Machine-learning estimates, not calculations

ML-hybrid DFT (HSE06) predicts that the complex formed by Al at the Si position and Ge at the C position (Al_Si–Ge_C) in 4H-carborundum in P63mc, hexagonal has an Eb (Al_Si (q = 0) + Ge_C (q = +1) -> (Al_Si-Ge_C) (q = +1), energy released on pairing) of 0.94 eV.